Q: What does ML-r²SCAN+rVV10 with HSE06 band edges give for P63/mmc Ti3SiC2(0001) on I41/amd Mg2NF(001) (remark: this method failed a lab check)?
A: The hole injection barrier is 2.91 eV.

Q: What does ML-r2SCAN meta-GGA give for TmAl3(BO3)4 (space group R32)?
A: The IIR of the strongest band is 5447 km/mol.